Output of a DFT surrogate for known or invented materials (not calculations)

triclinic C₁₁H₁₂CuMoN₂O₉P₂ (space group P1̄, No. 2) | ML-r²SCAN+rVV10 | conduction-band effective mass: 20.2 mₑ
orthorhombic zinc copper manganese oxide (ZnCu₃Mn₄O₁₂) (space group Ibam, No. 72) | ML-HSE | conduction-band effective mass: 1.29 mₑ
monoclinic C₁₅H₁₄ClBi (space group Cc, No. 9) | ML-r²SCAN+rVV10 | conduction-band effective mass: 3.8 mₑ
orthorhombic Si₄Rh₈Se₅S₁₅ (space group Amm2, No. 38) | ML-r²SCAN+rVV10 | conduction-band effective mass: 0.72 mₑ
Tl3I4F2 (space group Pmn21) | ML-r²SCAN+U | conduction-band effective mass: 1.70 mₑ
triclinic C₁₂H₁₂Dy₂Ag₂O₁₆ (space group P1̄, No. 2) | ML-r²SCAN+rVV10 | conduction-band effective mass: 4.3 mₑ
monoclinic sodium thallium magnesium fluoride (NaTlMgF₆) (space group P2/c, No. 13) | ML-r²SCAN | conduction-band effective mass: 0.81 mₑ
C5H6N2 (space group P212121) | ML-r²SCAN+rVV10 | conduction-band effective mass: 4.1 mₑ
monoclinic RbUO₃I (space group P2₁/m, No. 11) | ML-r²SCAN+rVV10 | conduction-band effective mass: 22.7 mₑ
monoclinic BiAsSe₃ (space group P2₁/c, No. 14) | ML-r²SCAN | conduction-band effective mass: 0.43 mₑ
orthorhombic CsRbCu₂TiO₄ (space group Ima2, No. 46) | ML-r²SCAN+rVV10 | conduction-band effective mass: 1.22 mₑ
orthorhombic yttrium rhodium titanium oxide (YRhTiO₅) (space group Cmc2₁, No. 36) | ML-r²SCAN | conduction-band effective mass: 1.92 mₑ
monoclinic RbNi(CN)₂Ag (space group P2₁/m, No. 11) | ML-r²SCAN | conduction-band effective mass: 0.90 mₑ
triclinic V(O₂)F₄ (space group P1̄, No. 2) | ML-r²SCAN+rVV10 | conduction-band effective mass: 8.9 mₑ
Sr2TiSnSi2O10 (space group P1) | ML-r²SCAN | conduction-band effective mass: 6.4 mₑ
tetragonal yttrium osmium oxide (Y₂OsO₅) (space group I4/m, No. 87) | ML-r²SCAN | conduction-band effective mass: 2.54 mₑ
Ag2CdGeS4 (space group Pna21) | ML-r²SCAN+rVV10 | conduction-band effective mass: 0.191 mₑ
tetragonal cesium potassium manganese chloride (CsK₂MnCl₅) (space group I4/mcm, No. 140) | ML-r²SCAN+U+rVV10 | conduction-band effective mass: 5.4 mₑ
monoclinic Se₇F₅O₂Br (space group P2₁, No. 4) | ML-r²SCAN+rVV10 | conduction-band effective mass: 2.61 mₑ
Ba2BiAlO6 (space group R-3m) | ML-r²SCAN, without spin-orbit coupling, over all directions | conduction-band effective mass: 0.45 mₑ
triclinic C₃₀H₃₂N₆O₂ (space group P1̄, No. 2) | ML-r²SCAN+rVV10 | conduction-band effective mass: 6.4 mₑ
monoclinic sodium strontium cerium selenide (Na₂SrCeSe₄) (space group P2/m, No. 10) | ML-r²SCAN+rVV10 | conduction-band effective mass: 32 mₑ
orthorhombic Ge₄H₆N₂O (space group Fdd2, No. 43) | ML-r²SCAN+rVV10 | conduction-band effective mass: 0.96 mₑ
monoclinic Al₂Ge₂O₅(OH)₄ (space group Cc, No. 9) | ML-r²SCAN+rVV10 | conduction-band effective mass: 0.47 mₑ